These calculated values have been blurred a little, so none is exact

| formula | case | method | depth of the 0/-2 level below the CBM [eV] |
|---|---|---|---|
| θ-Al2O3 | F in place of one O atom paired with substitutional N on the O sublattice | approximate HSE06 | -0.37 |